Estimates for ideal, clean interfaces

With surrogate r2SCAN+rVV10, we obtain for the monoclinic NdNbO₄(221̄)/tetragonal TeO₂(110) interface a work of separation (WoS) of 1.01 J/m².
Calculations on Pnma HfSi(210) on Fm-3m ThN(100) with surrogate r2SCAN+rVV10 yield a work of separation (WoS) of 2.09 J/m².
With surrogate r2SCAN+rVV10, we obtain for the cubic MgAu(100)/hexagonal LiPd(101̄0) interface a work of separation (WoS) of 2.76 J/m².
Calculations on the hexagonal NbAu₂(101̄0)/cubic Nb(110) interface with surrogate r2SCAN+rVV10 yield a work of separation (WoS) of 4.79 J/m².